ML estimates (not first-principles results).

ML-r2SCAN meta-GGA gives amorphous Si53Al31Y16 oxynitride with 10% N (remark: a learned potential made the glass) a static dielectric constant of 7.7.
ML-r²SCAN+rVV10 gives amorphous As28Te39Se33 (remark: a learned potential made the glass) an E-modulus of 16.8 GPa.
an ML model of a dielectric-dependent hybrid + SOC gives β-Al0.5In0.25Ga1.25O3/β-Al0.75Ga1.25O3 on β-Ga2O3(010) (remark: this method failed a lab check) a band offset VBM(β-Al0.5In0.25Ga1.25O3) − VBM(β-Al0.75Ga1.25O3) of 0.08 eV.
ML-r2SCAN meta-GGA predicts that gold in aluminum at 400 K has a Gibbs free energy of grain boundary segregation of -0.47 eV.
ML-r²SCAN+rVV10 predicts that Co(0001)/Ca-terminated CaSnO3(010) (remark: this method failed a lab check) has an ideal work of separation of 1.20 J/m².
an ML model of the study of a defect (r²SCAN, against HSE06's band edges, with one trapped carrier's self-interaction removed) gives Pd_i in Ge2ON2 in No. 146 (remark: further charges may be stable) a ΔHf of the defect at EF = E_VBM + Eg/2 in its most favorable growth limit of 2.86 eV.
ML-r2SCAN meta-GGA predicts that crystalline Os3Nb on amorphous HfSiO4 (remark: a learned potential made the glass; this method failed a lab check) has an EWF of 4.71 eV.
ML-r²SCAN+rVV10 predicts that Fm-3m ZrO2(111) on P42/mnm Ti2N(110) (remark: this method failed a lab check) has an ideal work of separation of 2.76 J/m².
ML-r²SCAN+rVV10 with HSE06 band edges predicts that I4/mmm Rb2HgO2(101) on P63/mmc MoS2(0001) has a band offset VBM(Rb2HgO2) − VBM(MoS2) of 0.43 eV.
ML-r2SCAN meta-GGA gives YInBiF11 in No. 2 a hole effective mass of 16.9 m_0.
ML-r2SCAN meta-GGA gives RhGa on AlAs(110) an interfacial energy σ of 0.90 J/m².
ML-HSEsol gives Rb4Sn2Te7 in No. 14 a high-frequency dielectric constant of 5.87.
ML-r²SCAN+rVV10 predicts that PbFCl-type LaSF(001)/hexagonal La(0001), lattice match 2 (remark: this method failed a lab check) has an ideal work of separation of 1.56 J/m².
ML-r²SCAN+rVV10 gives the NbBr2 bilayer (remark: this method failed a lab check) a W_sep of 0.231 J/m².
ML-r2SCAN meta-GGA predicts that melt-quenched amorphous Ga0.52Y0.48O0.947N0.368 (remark: a learned potential made the glass) has an estimated band gap including tail states of 2.82 eV.
ML-r²SCAN+U gives Gd16Ti15O45(BO3) in No. 1 a conduction-band effective mass of 9.6 m_0.